Neural-network predictions for real and hypothetical materials (not simulated directly).

Formula; Method; Remark; Valence offset (film less substrate) [eV]
I4/mmm Ba2ZrO4(001) on P42/mnm SnO2(100); ML-r²SCAN+rVV10 with HSE06 band edges; -; 2.66
CaMg2Bi2(0001) [P-3m1]/LaCuOS(001) [P4/nmm]; ML-r²SCAN+rVV10 with HSE06 band edges; -; 1.35
MgB7(001) [Imma]/GdScO3(001) [Pnma], fit 2; ML-r²SCAN+rVV10 with HSE06 band edges; 4f levels left out; 2.54
P42/mnm TiO2(100) on P-4m2 HgCdTe2(001) [zincblende (100)]; ML-r²SCAN+rVV10 with HSE06 band edges; -; -2.95
La2O3(0001) [P-3m1]/CdZnTe2(001) [P-4m2] [zincblende (100)]; ML-r²SCAN+rVV10 with HSE06 band edges; -; -2.13
CaSb2O6(11-20) [P-31m]/SnSe2(0001) [P-3m1]; ML-r²SCAN+rVV10 with HSE06 band edges; -; -2.33
AlN(11-20) [P6_3mc]/ScAl3N4(010) [Cm] [wurtzite (11-20)]; ML-r²SCAN+rVV10 with HSE06 band edges; -; -0.05
NaBr(100) [Fm-3m]/BaSi2O5(100) [Pnma]; ML-r²SCAN+rVV10 with HSE06 band edges; -; 1.03
Pnnm FeP2(010) on P21/c TaON(100); ML-r²SCAN+rVV10 with HSE06 band edges; -; 1.32
LaN(100) [Fm-3m]/KrF2(112) [I4/mmm]; ML-r²SCAN+rVV10 with HSE06 band edges; -; 2.81
P-3m1 MgCl2(0001) on Fm-3m Rb2PtCl6(100); ML-r²SCAN+rVV10 with HSE06 band edges; -; -2.66
LaOBr(001) [P4/nmm]/Ba2ZnSb2(110) [Ibam], fit 2; ML-r²SCAN+rVV10 with HSE06 band edges; -; -4.54
CaCl2(100) [Pnnm]/NaRhO2(0001) [R-3m]; ML-r²SCAN+rVV10 with HSE06 band edges; -; -4.92
CaMoO4(112) [I4_1/a]/GaAs(111)A [F-43m], fit 2; ML-r²SCAN+rVV10 with HSE06 band edges; -; -4.30
Sr2In2O5(100) [Ima2]/MgTe2O5(010) [Pbcn]; ML-r²SCAN+rVV10 with HSE06 band edges; -; 0.19
LiZnN(100) [F-43m]/Si2CN4(100) [Aea2]; ML-r²SCAN+rVV10 with HSE06 band edges; -; 2.00
Ca3SnO(110) [Pm-3m]/CaMg2N2(0001) [P-3m1]; ML-r²SCAN+rVV10 with HSE06 band edges; -; 2.11
I4/mmm OsAl2(001) on P2/c ScNbO4(010); ML-r²SCAN+rVV10 with HSE06 band edges; -; 4.00
Ba3P4(110) [Fdd2]/WSe2(0001) [P6_3/mmc]; ML-r²SCAN+rVV10 with HSE06 band edges; -; 0.70
NaCl(100) [Fm-3m]/AlGaN2(010) [Pmc2_1] [wurtzite (10-10)]; ML-r²SCAN+rVV10 with HSE06 band edges; -; -2.22
P63/mmc Sc2O2S(0001) on I4/mmm Bi2O2Se(112); ML-r²SCAN+rVV10 with HSE06 band edges; -; -0.59
F-43m HfPdSn(110) on I-42d CuGaS2(101); ML-r²SCAN+rVV10 with HSE06 band edges; -; 0.78
P-31m SrSb2O6(10-12) on P42/mnm TiO2(110); ML-r²SCAN+rVV10 with HSE06 band edges; -; -1.09
P-3m1 MgCl2(0001) on Pm-3m BaZrO3(110); ML-r²SCAN+rVV10 with HSE06 band edges; -; -2.15